* Zn3P4Pd2O15 (R-3m): ML-DFT (r2SCAN) (remark: without LO-TO splitting) highest zone-center phonon 1189 cm-1
* SrLi2YGa8 (C2): ML-DFT (r2SCAN) resistivity at 300 K 32.0 μΩ cm